Estimated by a model fitted to DFT

With estimated r2SCAN+rVV10, we obtain for CsAuCl3(001) (I4/mmm) on a ZrO2(100) (Pca21) substrate an interface separation energy of 0.23 J m-2.
Calculations on Na3OCl(100) (Pm-3m) on a CdSnAs2(100) (I-42d) substrate with estimated r2SCAN+rVV10 yield an interface separation energy of 0.58 J m-2.